Estimates for ideal, clean interfaces

Compound	Functional	Remark	Work of separation [J/m²]
Sr(111) on WO2(111) (tugarinovite structure)	surrogate r²SCAN+rVV10	this method has passed no lab check, and failed one on pairs that react	1.8
spinel MgIn₂S₄(100)/β-In₂S₃(001) junction	surrogate r²SCAN+rVV10	-	0.38
rhombohedral InBO₃(101̄1)/rhombohedral RhF₃(011̄2) junction	surrogate r²SCAN+rVV10	-	1.15
hexagonal PbI₂(0001) [4H polytype]/hexagonal Si₃N₄(0001) junction	surrogate r²SCAN+rVV10	-	0.5